Estimated by a model fitted to DFT

Task: estimate the estimated HSE06 result for Ag substituting for Hf immediately neighbouring the Fe_Zr substitutional defect in HfZrO4 in Pc (an ordered alloy).
Answer: binding energy in the neutral charge state 0.64 eV

Q: What does ML-HSE06 give for As occupying one Ga site and the P_Ga substitutional defect on neighbouring sites in β-Ga2O3?
A: The pair binding energy (As_Ga(0) + P_Ga(0) → As_Ga–P_Ga(0)) is 0.45 eV.

Q: What does surrogate HSE06 give for the P_Zr substitutional defect immediately neighbouring substitutional Al on the Zr site in monoclinic ZrO2 in P21/c (remark: shallow levels aren't counted)?
A: The +3/+2 ionization level above the VBM is 0.16 eV.

Task: estimate the ML-predicted r2SCAN result for Cu migration by the vacancy mechanism in Si in Fd-3m (diamond-cubic, on Si's site, paired with a vacancy of Si, charge -1).
Answer: migration barrier 1.3 eV

Q: What does ML-predicted r2SCAN give for vacancy-mediated P diffusion in TaC in Fm-3m (rock-salt, on Ta's site, paired with a vacancy of Ta)?
A: The energy barrier for diffusion (excluding formation) is 4.7 eV.

Task: estimate the ML-predicted HSE06 result for a nearest-neighbor pair of phosphorus on the oxygen site and arsenic substituting for oxygen in wurtzite ZnO (remark: shallow levels aren't counted).
Answer: E(-1/-2) − E_VBM 2.48 eV

Q: What does ML-r2SCAN give for Cr_Ru bound to a nearest-neighbour Ru vacancy in Ru (hcp)?
A: The migration barrier is 2.14 eV.

Task: estimate the ML-predicted HSE06 result for the nearest-neighbour configuration of the Si-on-N substitution and the Sn_Si substitutional defect in beta-Si3N4 (remark: shallow levels aren't counted).
Answer: (+2/+1) level measured from the valence band maximum 1.53 eV